Estimates, from a fitted model

# ML-estimated Debye characteristic temperature [kelvin]; ML-estimated linear thermal expansion coefficient [ppm/°C]; ML-estimated shear modulus [GPa]; ML-estimated highest optical phonon frequency [cm-1]; ML-estimated incompressibility [GPa]
Al5O12Sm3 638, 7.4, 106, 859, 180
LaCuSb 275, 13.8, 39.6, 187, 70
BaMnGeAs2 249, 13.8, 28.2, 259, 47
CaRu2 287, 9.9, 46.6, 288, 150
Zr54Os17 270, 7.9, 47.8, 232, 130
Mo0.9H0.1 430, 6.3, 111, 520, 270
YRuNO 433, 8.0, 84, 744, 180
EuPd2Te2 (space group P21/m) 171, 16.0, 21.8, 187, 68